The (031) surface of Ag2 Zr1 (space group Imma) was studied in ML-DFT (r2SCAN), where its surface energy γ equals 1.36 J m⁻². Within ML-r2SCAN+rVV10 with HSE06 band edges, Al substituting for Sn (Al_{Sn}) in As1 Mg1 P1 Sn1 (space group I2₁2₁2₁) (in the growth limit that most favours this defect) (remark: further charges may be stable) is found to have a formation energy (E_F = E_g/2) of 0.66 eV. W at infinite dilution in fcc rhodium metal was studied in ML-DFT (r2SCAN), where its enthalpy of dissolution of the solute from its elemental form equals -1.14 eV. Ag (100) [Fm3̄m] on top of GdSb (100) [Fm3̄m] was studied in ML-r2SCAN+rVV10 (remark: this method failed a lab check), where its W_sep equals 1.42 J m⁻².